compound; symmetry; case; functional; remark; result
CaSnO3/CaxPb1−xSnO3 (x = 0.5) heterojunction, coherently strained to (001)-oriented Ba0.5Pb0.5TiO3; -; -; an ML model of a dielectric-dependent hybrid+SOC; this method failed a lab check; conduction-band edge of the second layer above that of the first layer 0.04 eV
thallium scandium hafnium sulfide (Tl3Sc3HfS8); R-3m, #166; (11-23) facet; ML-DFT-r2SCAN; -; E_surf 0.40 J/m2
MgAg on AlSb(001); -; -; ML-r2SCAN with HSE06 band edges; this method failed a lab check; n-type SBH 0.84 eV
InxGa1−xAs (x = 0.25)/InP heterojunction, coherently strained to (001)-oriented In0.75Al0.25As; -; -; ML-HSE06+SOC; this method failed a lab check; valence-band edge of the first layer above that of the second layer 0.52 eV
In0.875Ga0.125As/In0.5Al0.5As0.875Sb0.125 on InP(001); -; -; ML-HSE06+SOC; this method failed a lab check; conduction-band edge of the second layer above that of the first layer 0.66 eV
Co; I-43m; dilute Cu solute; ML-DFT-r2SCAN; -; solution enthalpy referenced to the pure solute element 0.36 eV
Ta(110) on TaN-ended TaN(11−21) (ε-TaN structure); -; -; ML-r2SCAN+rVV10; this method failed a lab check; work of separation (WoS) 3.96 J/m2
Si1−xGex (x = 0.25)/Si1−xGex (x = 0.71875) heterojunction, coherently strained to (001)-oriented Si; -; -; ML-HSE06+SOC; this method failed a lab check; valence-band edge of the first layer above that of the second layer -0.49 eV